Estimates, from a fitted model

# ML-estimated hardness [GPa]
SnTa0.8Nb1.2O6 = 6.1
Hf4TiGe5 = 7.0
HfSiS4 = 4.04
Al0.87Ti2Sn0.13C = 5.3
SiZrWC3 (space group Fm-3m, no. 225) = 19.1
LiAs3 = 2.83
Li0.94Na0.06BiSe1.2S0.4Te0.4 = 1.14
SrLaCuS3 (space group Pnma) = 2.67
LuRu3 = 4.11
Sn3B4 = 9.6
Co2Au = 2.20
CsGe10 = 3.86
Ti3Nb4Ni3Mo6C8 = 10.6
V1.94Nb0.06Si0.91C = 7.1
TiMn0.4Ga1.6 = 6.0
Zr2Al0.77Pb0.23C = 5.6
Hf9Ge3N16 = 18.8
SbTe = 0.75
YbSrGa2 = 2.27
Ba0.7Ta0.3Ga2 = 3.73
Mg2CoGe2Au5 = 3.24
V0.05W0.95B4.2 = 36.0
Tb3Fe2Si3 (space group Cmcm, no. 63) = 7.5
Ni6Au5 = 2.23
Rb3Nb8Ge10 = 5.6
N0.08B0.92 = 35.8
Pd2MnSi = 3.47
YbTaSn2Pt2 = 5.9
AuAl = 3.26
Pt0.45Ir0.55 = 1.53
V5C2 = 11.9
MnSnSiO5 = 6.7